These calculated values have been blurred a little, so none is exact.

Modelling Vac_Al-mediated Ge_Al diffusion in θ-aluminum oxide (charge state -2) with approximate DFT-r2SCAN, one finds that the energy of the highest saddle point for an impurity jump is about 3.28 eV.
The approximate PBE0 value of the acceptor ionization energy (0/−1) for the magnesium-nitrogen pair (Mg_B–N_B) in hexagonal boron nitride is about 3.68 eV.
Checked the approximate r²SCAN+rVV10 work of interfacial separation for cubic Ta(110) on top of tetragonal V₈N(100) and got about 5.6 J/m².
Q: What is the approximate PBE0 binding energy of the complex for Cl_O⁺¹ + Oᵢ⁰ -> (Cl_O-Oᵢ)⁺¹ (isolated defects minus complex) for Cl on O's site next to interstitial O in monoclinic ZrO2 (P21/c)? A: about 0.03 eV.
Here the electron SBH shift for a-Hf₀.₅₀Si₀.₅₀/Si (contact sample 1, dopant: B_Si, plane 2, site 2, NN: 4 Si) is given by approximate HSE06 with spin–orbit coupling as about 0.48 eV.
Property: E(N site, 4th atomic layer of GaN) − E(main interface site); system: bismuth substituted for nitrogen at the interface of Al₀.₂₅Ga₀.₇₅N grown on GaN(0001) (2.85×10¹⁴ cm⁻²); approximate DFT-HSE06 value: 0.0 eV.
Next is the nitrogen-vacancy pair (N_P–Vac_P) in zinc blende gallium phosphide (F-43m, no. 216) (remark: N_P–v_P(-3) can rearrange into a lower defect; N_P–v_P can rearrange into a lower defect), where approximate DFT-HSE06 puts the (−1/−3) level relative to the valence band maximum at about 1.6 eV.
For Pnma Ca2Ge(100) on P41212 TeO2(101), the valence band lineup (Ca₂Ge measured from TeO₂) at the approximate r²SCAN+rVV10 with HSE06 band edges level of theory is about 1.5 eV.
The binding energy of the complex for neutral defects (isolated defects minus complex) obtained with approximate DFT-HSE06 for N on C's site next to Si on C's site in 4H-SiC (P63mc) is 0.20 eV.
